Machine-learning estimates, not calculations

Crystal & Space group & Case & Theory & Remark & Result \\
\hline
cubic BN & - & defect pair of substitutional Y on the B site and Fe at an interstitial site & ML-predicted HSE06 & shallow levels aren't counted & (0/-) charge transition level above the VBM 5.26 eV \\
C & Fd-3m & Bi on C's site next to Sn on C's site & ML-predicted HSE06 & shallow levels aren't counted & (2+/+) charge transition level above the VBM 0.42 eV \\
Si2N2O & Cmc21 & Re on Si's site next to interstitial Na & estimated HSE06 & shallow levels aren't counted & (3+/2+) charge transition level above the VBM 0.45 eV \\
tetragonal GeO$_{2}$ & - & defect pair of substitutional As on the Ge site and substitutional Sr on the Ge site & estimated HSE06 & shallow levels aren't counted & (2+/+) charge transition level above the VBM 0.15 eV \\
MgO & - & defect pair of substitutional Zr on the Mg site and N at an interstitial site & ML-estimated HSE06 & shallow levels aren't counted & (3+/2+) charge transition level above the VBM 1.11 eV \\
α-Al$_{2}$O$_{3}$ & R-3c & defect pair of substitutional Be on the Al site and C at an interstitial site & surrogate HSE06 & shallow levels aren't counted & (2-/3-) charge transition level above the VBM 6.04 eV \\
4H-SiC & - & defect pair of substitutional N on the C site and Cu at an interstitial site & ML-HSE06 & shallow levels aren't counted & (2+/0) charge transition level above the VBM 1.9 eV \\
GaN & - & defect pair of substitutional C on the N site and substitutional F on the N site & surrogate HSE06 & shallow levels aren't counted & (+/-) charge transition level above the VBM 3.03 eV \\